Wherever a method is named below, the value is a machine-learned estimate of what it would give, not a calculation or measurement. Some random noise has been added.

[surrogate r2SCAN] The best-site segregation energy for Y3Si5 on SiGe(110) with the W_i defect at the interface (remark: an idealized interface) is about -2.0 eV.
Turning to the Pd2Ga (relaxed from COD 8102983)/Si(110) heterointerface hosting the Mn_i defect (remark: an idealized interface), the surrogate r2SCAN interfacial segregation energy (energy at the preferred interface site, taking the semiconductor interior as zero) amounts to -1.9 eV.
For reference, the surrogate r2SCAN interfacial dopant segregation energy for interstitial Cu at the interface between amorphous Si0.7Ge0.3O2 and Si(001) (remark: an idealized interface; a learned potential made the glass) is about -1.08 eV.
The surrogate r2SCAN prediction for the interface segregation energy of the N_Ge substitutional defect at the interface between Hf3Si2 and Ge(111) (remark: an idealized interface) is about -4.01 eV.
The table lists the surrogate r2SCAN segregation energy (final minus initial energy as the dopant leaves the semiconductor interior for the best interface site) for C substituting for Ge at the interface of Ge(001) with an overlayer of YPd3 (remark: an idealized interface) as 0.6 eV.
